Estimates, from a fitted model

Columns: ML-estimated band-gap energy [electron-volts]; ML-estimated modulus of elasticity [GPa]; ML-estimated total thermal conductivity [W/(m K)]
Eu0.24Ba0.76O: 2.24 99 1.47
CaAl4Se7: 3.45 48.1 1.09
FeAs11PbS7: 0.98 43.6 1.13
Ir0.3C5.7H4S4: 1.90 13.6 3.13
KYbHgS3: 2.33 45.4 1.21
BIO: 4.80 21.8 4.58
Na5GdP4O14: 6.52 73 1.72
CdCu2SiTe4: 1.43 56 1.87
Tb2Tc2O7: 1.32 225 3.27
ZrMg2Ni2S6: 1.11 89 1.55
In5Se5F: 1.04 47.2 0.86
Y3CuGeO7: 3.09 157 2.21
NH4Br(BN)4: 4.75 42.1 3.95
CsSrGeTe4 (P21/m): 1.22 20.9 0.55
CoN3: 2.16 170 20.6
Mg0.43Mn0.57GeN2 (Pna21): 2.76 203 11.5
Al2CdTe3.8O0.2: 2.17 44.1 1.33
Eu2Al6MoN8O27: 3.01 64 2.50
Sb2PbTe2O9: 3.53 77 1.67
ordered Cs0.5Na0.5AsSe4: 1.91 21.2 0.65
K2Hg2Te3 (P21/c): 1.58 24.0 0.424
RbPr2CuSe1.6S2.4: 1.74 67 1.18
Ba0.99Sr0.01SbBrO2: 3.47 48.0 1.16
TmNaTe2: 2.26 48.9 1.78